# A fitted model's guesses for known or invented materials (not first-principles results)

Formula; Functional; Interfacial energy [J/m²]
VIr3 on top of Cd2SeTe(001); ML-r2SCAN meta-GGA; 1.48
NiSi2 on top of In2AsP(110); ML-r2SCAN meta-GGA; 0.96
Ta on top of β-Ga2O3(010); ML-r2SCAN meta-GGA; -0.55
Yb on top of 4H-SiC(0001); ML-r2SCAN meta-GGA; 1.08